formula & functional & remark & work of separation W_sep [J/m²] \\
\hline
CuSe2 (001) (Pnnm)/Ga2O3 (10-11) (R-3c) interface & ML-r2SCAN+rVV10 & this method failed a lab check & 0.7 \\
RbHoS2 (10-14) (R-3m)/CuInSe2 (110) (I-42d) interface & ML-r2SCAN+rVV10 & this method failed a lab check & 0.6 \\
AlGaAs2 (100) (P-4m2) [zincblende (110)]/KZnF3 (110) (Pm-3m) interface & ML-r2SCAN+rVV10 & this method failed a lab check & 1.3 \\
NbP (001) (I41md)/YSF (0001) (P63/mmc) interface & ML-r2SCAN+rVV10 & this method failed a lab check & 1.5 \\
P4mm PbTiO3(210) on Fm-3m LaMg3(111) & ML-r2SCAN+rVV10 & this method failed a lab check & 2.6 \\
LiCl (100) (Fm-3m)/CaB2O4 (101) (Pbcn) interface & ML-r2SCAN+rVV10 & this method failed a lab check & 0.4 \\
Cu3Ge (100) (Pmmn)/ZrSi2 (010) (Cmcm) interface & ML-r2SCAN+rVV10 & this method failed a lab check & 2.9 \\
HoAs (100) (Fm-3m)/K2PtCl6 (100) (Fm-3m) interface & ML-r2SCAN+rVV10 & this method failed a lab check & 0.3 \\
Cmcm BaPd(010) on Pnma CaTiO3(001) & ML-r2SCAN+rVV10 & this method failed a lab check & 0.8 \\
Pnma PbCl2(001) on C2/c Ho2SiO5(20-1) & ML-r2SCAN+rVV10 & this method failed a lab check & 0.8 \\
V2AlC (0001) (P63/mmc)/Si3Ge (112) (P-4m2) [diamond structure (110)] interface & ML-r2SCAN+rVV10 & this method failed a lab check & 4.1 \\
P21/m TaSe3(001) on P-1 In4Sn3O12(001) & ML-r2SCAN+rVV10 & this method failed a lab check & 0.6 \\
Pbcn Mo2C(101) on Fd-3m MgCu2(110) & ML-r2SCAN+rVV10 & this method failed a lab check & 3.5 \\
Rb2PtCl6 (110) (Fm-3m)/MoO2 (10-1) (P21/c) interface & ML-r2SCAN+rVV10 & this method failed a lab check & 0.4 \\
RbTmO2 (0001) (R-3m)/SnF3 (111) (Fm-3m) interface & ML-r2SCAN+rVV10 & this method failed a lab check & 0.8 \\
Pa-3 RuS2(100) on P-6m2 TaN(10-10) & ML-r2SCAN+rVV10 & this method failed a lab check & 1.2 \\